{"compound": "Au2Ga2SeS3", "space_group": "C2", "system": "at T = 300 K", "method": "ML-r2SCAN+rVV10", "lattice thermal conductivity without isotope scattering [W/(m K)]": 1.96}
{"compound": "Y2Ga7N9 (yttrium gallium nitride)", "space_group": "C2/c", "system": "at T = 300 K", "method": "ML-r2SCAN", "lattice thermal conductivity without isotope scattering [W/(m K)]": 10.5}
{"compound": "HgIn4Ge4Si5As6", "space_group": "Cc", "system": "at T = 300 K", "method": "ML-r2SCAN", "lattice thermal conductivity without isotope scattering [W/(m K)]": 2.91}
{"compound": "Ca4Mg2Si3Sn6Se24", "space_group": "P-1", "method": "ML-r2SCAN", "κL (avg., isotopically pure, 300 K, r2SCAN-BTE) [W/(m K)]": 0.47}